Values estimated by a neural network for real and hypothetical materials:

- BaAg5(10-10) on top of GdTaO4(001): ML-r2SCAN+rVV10 (remark: this method failed a lab check) interface separation energy 0.8 J m-2
- TaSe3(10-1) on top of YSe(100): ML-r2SCAN+rVV10 (remark: this method failed a lab check) interface separation energy 1.3 J m-2
- Cmcm Pd3S(001) on Fm-3m Au(111): ML-r2SCAN+rVV10 (remark: this method failed a lab check) interface separation energy 2.3 J m-2
- Fm-3m NiSi2(111) on R3c LiTaO3(11-20): ML-r2SCAN+rVV10 (remark: this method failed a lab check) interface separation energy 1.3 J m-2
- Mo2C(010) on top of ThN(100): ML-r2SCAN+rVV10 (remark: this method failed a lab check) interface separation energy 3.4 J m-2
- Ni2Si(001) on top of CoB(001): ML-r2SCAN+rVV10 (remark: this method failed a lab check) interface separation energy 4.3 J m-2
- Ba2ZrS4(001) on top of CaB2O4(001): ML-r2SCAN+rVV10 (remark: this method failed a lab check) interface separation energy 0.5 J m-2
- Sr2ZnN2(001) on top of LaLuO3(100): ML-r2SCAN+rVV10 (remark: this method failed a lab check) interface separation energy 0.9 J m-2